Machine-learning estimates, not calculations

We ran ML-estimated r2SCAN+rVV10 on Pd2Si(0001)/WSe2(0001) (remark: this method failed a lab check: work of separation) and found that its ideal work of separation (W_sep) is 0.91 J m⁻².
We ran ML-estimated r2SCAN+rVV10 on Fm-3m Au(111) on I-42d CuPN2(100) (remark: this method failed a lab check: work of separation) and found that its ideal work of separation (W_sep) is 1.8 J m⁻².
We ran ML-estimated r2SCAN+rVV10 on a Ce(001) coating on V-terminated SrVO3(001) (cubic perovskite structure) (remark: this method has passed no lab check, and failed one on pairs that react) and found that its separation work is 3.12 J m⁻².
When Pt3Si(110)/triclinic HfZrO4(110) [baddeleyite (110)] is calculated with ML-estimated r2SCAN+rVV10 (remark: this method failed a lab check: work of separation), the ideal work of separation (W_sep) is 1.74 J m⁻².
We ran ML-estimated r2SCAN+rVV10 on PrCd(111)/BaPd(010) and found that its ideal work of separation (W_sep) is 1.25 J m⁻².
When CuAlTe2(001)/CdZnTe2(001) [zincblende (100)] is calculated with ML-estimated r2SCAN+rVV10, the ideal work of separation (W_sep) is 0.44 J m⁻².
When RuAl(111)/A15 W(111) is calculated with ML-estimated r2SCAN+rVV10, the ideal work of separation (W_sep) is 7.18 J m⁻².
We ran ML-estimated r2SCAN+rVV10 on P-31m Ta2N(10-10) on Pnma Nb2C(100) and found that its ideal work of separation (W_sep) is 3.89 J m⁻².
When TiB2(10-12)/PtO2(100) is calculated with ML-estimated r2SCAN+rVV10 (remark: this method failed a lab check: work of separation), the ideal work of separation (W_sep) is 4.57 J m⁻².
We ran ML-estimated r2SCAN+rVV10 on Mg(0001)/HfW2(100) and found that its ideal work of separation (W_sep) is 3.01 J m⁻².
When NiSi(111)/TaRuSb(100) is calculated with ML-estimated r2SCAN+rVV10 (remark: this method failed a lab check: work of separation), the ideal work of separation (W_sep) is 3.09 J m⁻².
When ZrTe(10-11)/CrB4(001) is calculated with ML-estimated r2SCAN+rVV10, the ideal work of separation (W_sep) is 3 J m⁻².